Estimated by a model fitted to DFT

1. film of trigonal Sc2C(0001) on tetragonal CuInSe2(101): ML-estimated r2SCAN+rVV10 (remark: this method failed a lab check: work of separation) work of separation (WoS) 2.5 J/m2
2. film of tetragonal CuAu(110) on monoclinic V2O5(001): ML-estimated r2SCAN+rVV10 (remark: this method failed a lab check: work of separation) work of separation (WoS) 0.9 J/m2
3. Sn(100) on NbB(111) (CrB structure): ML-estimated r2SCAN+rVV10 (remark: this method has passed no lab check, and failed one on pairs that react) interfacial cleavage energy 2.4 J/m2
4. film of cubic Laves phase ScNi2(100) on L12 Ni3Si(100): ML-estimated r2SCAN+rVV10 work of separation (WoS) 4.7 J/m2